K₂BaCuGaSi₃ (Pmn2₁, No. 31)
functional: ML-r2SCAN
electron effective mass along c: 0.95 mₑ

Pb₂SnO₆ (lead tin oxide) (Pnnm, No. 58)
functional: ML-r2SCAN
electron effective mass along c: 0.148 mₑ